Calculated results with some random noise added

corundum (Al2O3), V_O–N_O center / approximate hybrid DFT (HSE06) / binding energy (energy released on pairing) for Fermi energy at the conduction band edge -0.17 eV
monoclinic HfO2, Ta_Hf–Sr_Hf center / approximate hybrid DFT (HSE06) (remark: the host may rearrange around Sr_Hf(0)) / binding energy (energy released on pairing) for neutral pair from neutral constituents 3.55 eV
Si, Cr_i–Sn_Si center / approximate hybrid DFT (HSE06) / binding energy (energy released on pairing) for neutral pair from neutral constituents 0.17 eV
InGaZnO4 (space group P2/m), V_Ga–N_O center, an ordered alloy / approximate hybrid DFT (HSE06) (remark: the host may rearrange around N_O–v_Ga(+4); N_O–v_Ga(+4) may not be converged; N_O(+4) may not be converged; the host may rearrange around v_Ga(0); v_Ga can rearrange into a lower defect) / binding energy (energy released on pairing) for N_O^{4+} + V_Ga^{0} ⇌ (N_O–V_Ga)^{4+} 5.62 eV
GaN, Si_Ga–Cd_Ga center / approximate hybrid DFT (HSE06) / binding energy (energy released on pairing) for Cd_Ga^{1-} + Si_Ga^{1+} ⇌ (Cd_Ga–Si_Ga)^{0} 0.45 eV
4H-SiC, P_C–Al_Si center / approximate hybrid DFT (HSE06) / binding energy (energy released on pairing) for Al_Si^{1-} + P_C^{1+} ⇌ (Al_Si–P_C)^{0} 0.49 eV
HfZrO4 (space group Pc), Mg on Hf's site next to Ti on Hf's site, an ordered alloy / approximate hybrid DFT (HSE06) (remark: the host may rearrange around Mg_Hf–Ti_Hf(+1); the host may rearrange around Mg_Hf(+1); a lower state of Mg_Hf(+1) may be missing) / binding energy (energy released on pairing) for Mg_Hf^{1+} + Ti_Hf^{0} ⇌ (Mg_Hf–Ti_Hf)^{1+} 0.97 eV